Estimates for ideal, clean interfaces

- P4/nmm ZrS(001) on Pnma Pt2Ge3(201): ML-predicted r2SCAN+rVV10 work of separation per unit area 0.89 J/m²
- film of titanium(0001) on Sc$_{3}$InN(110): ML-predicted r2SCAN+rVV10 work of separation per unit area 2.45 J/m²